Estimates from a network trained on simulations (not calculations):

VPt on InAlAs2(001) was studied in ML-r2SCAN with HSE06 band edges (remark: this method failed a lab check), where its barrier height ΦBn equals 0.6 eV. amorphous Te38Sb31Se31 was studied in ML-r2SCAN with HSE06's shift (remark: a learned potential made the glass; this method failed a lab check), where its predicted E_Tauc equals 0.8 eV. Zirconium hopping between interstitial positions in monoclinic Y2Zr3Ni2 [C2/m] (path: the easiest) was studied in ML-r2SCAN on a learned potential's paths, where its migration barrier equals 0.5 eV. Within ML-r2SCAN, dilute-limit Zr incorporation in cubic W [Pm-3n] is found to have a dissolution energy from the elemental solute of 0.5 eV. Within ML-r2SCAN, the rhombohedral Sr2Pd(0001) surface [R-3m] is found to have a work function φ of 2.6 eV. Within ML-HSE06, amorphous Te64Se32Ga4 (remark: a learned potential made the glass) is found to have a predicted band gap excluding tail states of 1.2 eV. Tl on top of GaAs(001) was studied in ML-r2SCAN, where its interfacial energy per unit area (γ_int) equals 0.7 J/m². a film of largely disordered LuTi on a-HfO2, with 4.5 O/nm² at the interface was studied in ML-r2SCAN (remark: a learned potential made the glass; this method failed a lab check), where its eWF equals 3.4 eV.